Estimated by a model fitted to DFT

Rb2Se(111) [Fm-3m]/ZrO2(111) [Fm-3m] stack; surrogate r2SCAN+rVV10; work of separation: 0.2 J/m²
MgAg(100) [Pm-3m]/InTe(100) [Fm-3m] stack; surrogate r2SCAN+rVV10; work of separation: 1.2 J/m²
ScSe(100) [Fm-3m]/KNdS2(10-14) [R-3m] stack; surrogate r2SCAN+rVV10 (remark: this method failed a lab check: work of separation); work of separation: 0.5 J/m²
CaAg(010) [Cmcm]/NdAlO3(01-12) [R-3c] stack; surrogate r2SCAN+rVV10 (remark: this method failed a lab check: work of separation); work of separation: 1.5 J/m²
Rb2PtS2(011) [Immm]/BN(110) [F-43m] stack; surrogate r2SCAN+rVV10; work of separation: 0.5 J/m²
P4/mmm MnPt(110) on I4/mmm TiAl3(101); surrogate r2SCAN+rVV10; work of separation: 3.6 J/m²
LaMg2(111) [Fd-3m]/Ti2AlN(0001) [P63/mmc] stack; surrogate r2SCAN+rVV10; work of separation: 2.8 J/m²
Cs(110) [Im-3m]/ZrSi2(001) [Cmcm] stack; surrogate r2SCAN+rVV10; work of separation: 0.7 J/m²
K(110) on HfO2(110) (polar orthorhombic hafnia structure); surrogate r2SCAN+rVV10 (remark: this method failed a lab check: a work of adhesion's change between two substrates); work of separation: 0.7 J/m²
CuPd(110) on Re-ended ReB2(0001) (rhenium diboride structure); surrogate r2SCAN+rVV10 (remark: this method has passed no lab check, and failed one on pairs that react); work of separation: 4.4 J/m²
DyH2(110) [Fm-3m]/GeO2(10-11) [P3121] stack; surrogate r2SCAN+rVV10 (remark: this method failed a lab check: work of separation); work of separation: 2.5 J/m²
W(111) [Im-3m]/Ni3N(0001) [P6322] stack; surrogate r2SCAN+rVV10; work of separation: 5.2 J/m²
NbSi2(0001) [P6222]/Ca2PI(0001) [R-3m] stack; surrogate r2SCAN+rVV10 (remark: this method failed a lab check: work of separation); work of separation: 0.5 J/m²
FeNi3(110) [Pm-3m]/Ba2BiSbO6(11-20) [R-3] stack; surrogate r2SCAN+rVV10 (remark: this method failed a lab check: work of separation); work of separation: 2.3 J/m²
P63/mmc Ti(10-10) on R-3m Bi2GeTe4(0001); surrogate r2SCAN+rVV10 (remark: this method failed a lab check: work of separation); work of separation: 2.4 J/m²
V2GaC(0001) [P63/mmc]/CrB(010) [Cmcm] stack; surrogate r2SCAN+rVV10; work of separation: 5.8 J/m²